Ba2LaAlTe5 (Cmc21), (010)-oriented surface, from the bulk band edges by ML-HSE06 => ionization potential 5.86 eV
BaSi10O20 (P-1), (01-1)-oriented surface, from the bulk band edges by ML-r2SCAN+U => ionization potential 5.89 eV
NiSnF6 (R-3), (0001)-oriented surface, from the bulk band edges by ML-HSE06 => ionization potential 11.12 eV
Mn2AlCr3S8 (R-3m), (0001)-oriented surface, from the bulk band edges by ML-r2SCAN => ionization potential 5.86 eV
Ca8Ti7H4O20 (P1), (110) surface, from the bulk band edges by ML-HSE06 => ionization potential 5.33 eV
GaIn3Sb4 (P-43m), (110)-oriented surface, from the bulk band edges by ML-HSE06 => ionization potential 4.81 eV
CsTlCuVTe4 (Cc), (110)-oriented surface, from the bulk band edges by ML-r2SCAN => ionization potential 4.25 eV
Na3Ca3InP4 (P63mc), (10-10)-oriented surface, from the bulk band edges by ML-HSE06 => ionization potential 2.82 eV